Surrogate-model predictions for known or invented materials

SrSc2F8 in I-42m, No. 121
functional: ML-r²SCAN and HSE06
clamped-ion dielectric permittivity ε(∞): 2.28

Ba2YAg5S6 in C2/m, No. 12
functional: ML-DFT (r2SCAN)
clamped-ion dielectric permittivity ε(∞): 6.42

Al2TeSe2 in R-3m, No. 166
functional: ML-HSE06+D3
clamped-ion dielectric permittivity ε(∞): 7.70

LiLu(SeO4)2 in I-4, No. 82
functional: ML-PBE0
clamped-ion dielectric permittivity ε(∞): 3.17

BaSr7Ce12O32 in P-4, No. 81
functional: ML-DFT (r2SCAN)
high-frequency dielectric constant ε∞ (r2SCAN): 4.85

CsAlAs2SeS4 in P1, No. 1
functional: ML-hybrid DFT (HSE06)
clamped-ion dielectric permittivity ε(∞): 4.80

Ca4As2O9 in P-3c1, No. 165
functional: ML-hybrid DFT (HSE06)
clamped-ion dielectric permittivity ε(∞): 3.24

Hf2C3O10 in Cmce
functional: ML-DFT (r2SCAN)
clamped-ion dielectric permittivity ε(∞): 3.05

Sr3Zn2O5 in Cmcm, No. 63
functional: ML-r²SCAN+U and HSE06
clamped-ion dielectric permittivity ε(∞): 3.66

Li4Br3Cl in Pmn21
functional: ML-DFT (r2SCAN)
high-frequency dielectric constant ε∞ (r2SCAN): 2.62

Rb2NbI5Cl in I4mm
functional: ML-DFT (r2SCAN)
high-frequency dielectric constant ε∞ (r2SCAN): 4.38

Mg4O(VO4)2 in P-62c, No. 190
functional: ML-hybrid DFT (HSE06)
clamped-ion dielectric permittivity ε(∞): 3.22